{"compound": "KLiSn2Se3", "space_group": "#194", "method": "ML-r²SCANh", "ε_inf": 8.1}
{"compound": "Sc2NiPdBi2", "space_group": "#6", "method": "ML-HSE", "ε_inf": 18.8}
{"compound": "Ba2LaAgTh4O12", "space_group": "#139", "method": "ML-HSE", "ε_inf": 4.08}
{"compound": "CsK2PuO5", "space_group": "#71", "method": "ML-HSE", "ε_inf": 3.30}
{"compound": "GeAs4S8", "space_group": "#216", "method": "ML-HSE", "ε_inf": 9.6}
{"compound": "Y2CuS4", "space_group": "#14", "method": "ML-HSE", "ε_inf": 6.77}
{"compound": "BY7O12", "space_group": "#24", "method": "ML-r²SCAN and HSE06", "ε_inf": 3.50}
{"compound": "K6Rb4Ca5Mg5F30", "space_group": "#160", "method": "ML-r²SCAN", "electronic dielectric permittivity εel (r2SCAN meta-GGA)": 2.02}
{"compound": "K4Rb2Zn3Pb3S12", "space_group": "#48", "method": "ML-HSE", "ε_inf": 4.63}
{"compound": "ErTaO4", "space_group": "#13", "method": "ML-r²SCAN", "ε_inf": 4.33}
{"compound": "Na2MgZnF6", "space_group": "#14", "method": "ML-r²SCAN", "ε_inf": 2.04}
{"compound": "ZnMn2O4", "space_group": "I41/a", "method": "ML-HSE", "ε_inf": 4.78}
{"compound": "Gd2Te2Se", "space_group": "#166", "method": "ML-r²SCAN", "electronic dielectric permittivity εel (r2SCAN meta-GGA)": 7.92}
{"compound": "ScFe3N4", "space_group": "Cm", "method": "ML-HSE", "ε_inf": 8.3}
{"compound": "Cu2CdSiO4", "space_group": "I-42m", "method": "ML-HSE", "ε_inf": 4.13}
{"compound": "Li3CuSn7Ge7S16", "space_group": "#2", "method": "ML-r²SCAN and r²SCAN+rVV10", "ε_inf": 10.5}
{"compound": "RbTmTe2", "space_group": "#166", "method": "ML-r²SCAN and r²SCAN+rVV10", "ε_inf": 5.81}
{"compound": "CaBeS2", "space_group": "#8", "method": "ML-HSE", "ε_inf": 4.54}
{"compound": "K3GaFeF12", "space_group": "#15", "method": "ML-HSE", "ε_inf": 2.24}
{"compound": "As9Te2", "space_group": "P1", "method": "ML-r²SCAN", "electronic dielectric permittivity εel (r2SCAN meta-GGA)": 12.6}
{"compound": "La4N2Se2O", "space_group": "#164", "method": "ML-r²SCAN", "ε_inf": 6.51}
{"compound": "BaAg2SnS4", "space_group": "#23", "method": "ML-r²SCAN", "electronic dielectric permittivity εel (r2SCAN meta-GGA)": 6.03}
{"compound": "AcAlSn3O9", "space_group": "#148", "method": "ML-r²SCAN", "electronic dielectric permittivity εel (r2SCAN meta-GGA)": 3.73}
{"compound": "CsNdP4O12", "space_group": "#4", "method": "ML-HSE", "ε_inf": 2.52}